Estimates from a network trained on simulations for real and hypothetical materials (not calculations).

SrGdInAg2S5 (P-1) by ML-DFT-r2SCAN -> average linear thermal expansivity at T = 300 K 15.2 ppm/°C
Ba3CuON2 (P4/mmm) by ML-DFT-r2SCAN -> rigidity modulus 31.1 GPa
CaBiSiO4Cl(101) surface (P2/c, #13) by ML-r2SCAN+rVV10 -> valence band maximum below the vacuum level 6.36 eV
monolayer WS2 on In(101) by ML-r2SCAN+rVV10 with HSE06 band edges (remark: this method failed a lab check) -> Ec − EF at the interface 0.35 eV
Fe2O3(10-17) surface (R-3c, #167) by ML-r2SCAN+U -> surface energy per unit area 1.43 J m-2
amorphous Zn65Ge19W16 oxide by ML-r2SCAN with HSE06's shift (remark: a learned potential made the glass; this method failed a lab check) -> predicted Tauc gap 3.74 eV
La2SiO5(100) covered by CuPd(110) by ML-r2SCAN+rVV10 with HSE06 band edges -> Ec − EF at the interface 3.20 eV
Ir2ScP (P21/c) by ML-DFT-r2SCAN -> predicted band gap 0.00 eV
Hf2Ti4Ga2ReN3 (Cmcm, #63) by ML-DFT-r2SCAN -> ωp 2.77 eV
Pt3Pd2Sn4(111) surface (C2/m, #12) by ML-DFT-r2SCAN -> surface energy per unit area 1.01 J m-2
LaNRe3Os (P63mc), (20-23) surface by ML-DFT-r2SCAN -> surface energy per unit area 2.35 J m-2
BeZn3Se4 (P-43m, #215), migration of the Zn interstitial, ion charge: 2, path: the easiest by ML-HSE06 on a learned potential's paths -> diffusion barrier 0.54 eV
DyCl3(021)/GeSb2Te4(0001) interface, coincidence cell 2 by ML-r2SCAN+rVV10 with HSE06 band edges (remark: 4f levels left out) -> VBO (DyCl3 relative to GeSb2Te4) -3.91 eV
amorphous Zn0.63Ti0.26In0.11O1.32 by ML-DFT-r2SCAN (remark: a learned potential made the glass) -> static dielectric constant ε0 17.5
In0.5Al0.125Ga0.375As/In0.5Al0.5As interface, (001) orientation, at the in-plane lattice constant of GaAs by ML-HSE06+SOC (remark: this method failed a lab check) -> VBO (In0.5Al0.125Ga0.375As relative to In0.5Al0.5As) 0.21 eV
KSrScCl6 (P-31c) by ML-r2SCAN+rVV10 -> conduction-band effective mass 29 m_e